Estimated by a model fitted to DFT

formula	symmetry	case	theory	result
LiTaO3	R3c	migration of interstitial gold, rhombohedral, charge -1	surrogate HSE06	migration barrier 1.25 eV
diamond	-	Cr interstitial carrying total charge +1	estimated r2SCAN	energy barrier for diffusion (excluding formation) 1.92 eV
TaC	Fm-3m	vanadium migration by the vacancy mechanism, rock-salt, on Ta's site, paired with a vacancy of Ta	estimated DFT (r2SCAN)	migration barrier 4.82 eV
SiC	P63mc	indium migration by the vacancy mechanism, 4H, on Si's site, paired with a vacancy of Si, charge +1	estimated r2SCAN	rate-limiting migration barrier 6.53 eV
wurtzite BeO	-	+1 state of interstitial Fe atoms	ML-r2SCAN	migration energy 1 eV
rock-salt TiC	-	vacancy-assisted Pt on C sites (with V_C)	ML-estimated r2SCAN	migration barrier 4.78 eV
cuprite Cu2O	-	Al interstitial in charge state +3	ML-estimated r2SCAN	migration barrier 0.66 eV
ZnS	-	Si on interstitial sites in the +2 charge state, zinc-blende	ML-predicted r2SCAN	migration barrier 0.89 eV